Machine-learning estimates, not calculations

| crystal | space group | case | theory | remark | result |
|---|---|---|---|---|---|
| Hf0.5Zr0.5O2 in hafnia's polar orthorhombic form, with Hf and Zr in alternate (001) planes | - | B occupying one Hf site next to one N atom in place of a host O atom | estimated HSE06 | - | pair binding energy at total charge +4 4.15 eV |
| beta-Ga2O3 | C2/m | Sc replacing a Ga atom beside Fe in place of one Ga atom | surrogate HSE06 | - | charge-neutral pair binding energy 0.03 eV |
| monoclinic HfO2 | - | complex of La replacing a Hf atom and interstitial Cr | estimated HSE06 | - | energy released by the reaction La_Hf(-1) + Cr_i(0) → La_Hf–Cr_i(-1) 0.34 eV |
| silicon | - | Pt_Si bound to a nearest-neighbour Si vacancy, q = 0 | estimated r2SCAN | - | long-range migration barrier 1.46 eV |
| 4H-SiC | P63mc | complex of interstitial F and the B-on-C substitution at nearest-neighbour separation | estimated HSE06 | shallow levels aren't counted | 0/-2 charge-state transition energy above the VBM 2.07 eV |
| hexagonal La2O3 | P-3m1 | substitutional fluorine on the oxygen sublattice beside carbon replacing a lanthanum atom | ML-estimated HSE06 | - | binding energy of the complex formed via C_La(-5) + F_O(-1) → C_La–F_O(-6) 1.08 eV |
| WS2 | P63/mmc | diffusing Ge interstitials carrying total charge +1, bulk 2H | ML-predicted HSE06 | - | migration barrier 1.12 eV |
| crystalline InGaZnO4, with Ga and Zn ordered in rows | - | one Ag atom in place of a host Ga atom next to substitutional P on the Ga site | ML-estimated HSE06 | shallow levels aren't counted | transition level above valence band (+2/+1) 0.27 eV |
| wurtzite AlN | P63mc | Lu_Al-Ta_Al complex | ML-predicted HSE06 | shallow levels aren't counted | energy of the +2/+1 transition above the valence band top 3.39 eV |
| zinc-blende GaAs | - | interstitial Fe next to F occupying one As site | estimated HSE06 | - | pair binding energy (F_As(-2) + Fe_i(0) → F_As–Fe_i(-2)) 1.03 eV |
| ZrO2 | P21/c | vanadium migration by the interstitial mechanism, monoclinic, charge +4 | ML-predicted r2SCAN | - | migration barrier 2.18 eV |
| hexagonal GeO2 | - | complex of La in place of one Ge atom and Sn substituting for Ge | ML-HSE06 | - | binding energy of the pair in charge state 0 0.23 eV |
| α-quartz SiO2 | - | Ag on Si's site next to P on O's site | ML-predicted HSE06 | - | complex binding energy for total charge -2 3.22 eV |
| BN | - | +2 state of Pd on interstitial sites, zinc-blende | surrogate r2SCAN | - | long-range migration barrier 2.01 eV |
| zinc-blende ZnTe | - | F_Te-Mg_Zn pair | ML-HSE06 | - | complex binding energy with E_F at the conduction band's bottom 0.64 eV |
| hafnon, HfSiO4 | - | Co at an interstitial site paired with the Re-on-Hf substitution at nearest-neighbour distance | estimated HSE06 | shallow levels aren't counted | ε(-2/-3) above the valence band maximum 6.45 eV |
| CuAu-I ordered InGaAs2 | P-4m2 | Co_i-Cu_i pair, an ordered alloy | ML-predicted HSE06 | - | binding energy with the Fermi level at the valence band's top -0.18 eV |
| α-Al2O3 | - | first-neighbour pair formed by the Te-on-O substitution and Mg substituting for Al | estimated HSE06 | shallow levels aren't counted | energy of the 0/-1 transition above the valence band top 2.85 eV |
| BAs | F-43m | interstitial Hf carrying total charge +1, zinc-blende | ML-estimated r2SCAN | - | migration barrier 2.93 eV |
| zinc-blende CdTe | - | complex of an I_Te substitution and a Cu_i interstitial | estimated HSE06 | - | pair binding energy (I_Te(+1) + Cu_i(+1) → I_Te–Cu_i(+2)) -0.27 eV |
| diamond-cubic Ge | Fd-3m | P occupying one Ge site in the first coordination shell of N substituting for Ge | ML-estimated HSE06 | - | E_B (neutral) 1.47 eV |
| cubic Y2O3 | Ia-3 | Mg-on-Y substitution adjacent to Sr occupying one Y site | ML-predicted HSE06 | - | charge-conserving binding energy for Mg_Y(0) + Sr_Y(-1) → Mg_Y–Sr_Y(-1) 0.32 eV |
| zinc-blende SiGe | - | interstitial H next to interstitial Si, an ordered alloy | ML-predicted HSE06 | shallow levels aren't counted | transition level above valence band (0/-1) 0.94 eV |
| zinc-blende ZnS | - | Ti(i) [+1] | ML-r2SCAN | - | migration energy 1.36 eV |